formula & space group & method & best-axis ρλ [×10⁻¹⁶ Ω m²] \\
\hline
Hf$_2$Pd$_9$Sn intermetallic & P4/mmm, No. 123 & ML-r2SCAN & 42 \\
Mn$_5$Ga$_5$Fe$_4$Cu$_6$ intermetallic & P-1, No. 2 & ML-r2SCAN & 14 \\
V$_2$NbPt$_8$ intermetallic & C2/m, No. 12 & ML-r2SCAN & 18 \\
lanthanum rhodium gallium silicide (La$_2$Rh$_3$GaSi$_4$) & P-4m2, No. 115 & ML-r2SCAN & 11 \\
Ca$_3$Pd$_4$Ga$_2$ intermetallic & C2/m, No. 12 & ML-r2SCAN & 10 \\
Ta3Nb2CuB4C3 & Pbam & ML-r2SCAN & 16 \\
samarium bismuth telluride (SmBiTe) & P4/nmm, No. 129 & ML-r2SCAN & 21 \\
platinum tin selenide (Pt$_3$Sn$_2$Se$_2$) & R-3m, No. 166 & ML-r2SCAN & 23 \\
europium manganese phosphide (EuMn$_2$P$_2$) & I4/mmm, No. 139 & ML-r2SCAN & 62 \\
Ag$_6$ZnPd$_5$ intermetallic & P2/m, No. 10 & ML-r2SCAN & 11 \\
SrCuTe$_2$S$_4$ & I-42m, No. 121 & ML-r2SCAN+rVV10 & 22 \\
Pt$_2$TaGa intermetallic & P4/mmm, No. 123 & ML-r2SCAN & 8 \\
Pd9InBi2 & P4/mmm & ML-r2SCAN & 24 \\
thorium gallium oxide (ThGa$_2$O$_6$) & P-31m, No. 162 & ML-r2SCAN & 29 \\
Sr$_3$La$_2$Pt$_4$Ni$_2$ intermetallic & I4/mcm, No. 140 & ML-r2SCAN+rVV10 & 31 \\
strontium copper zirconium sulfide (SrCuZrS$_3$) & Cmcm, No. 63 & ML-r2SCAN & 18 \\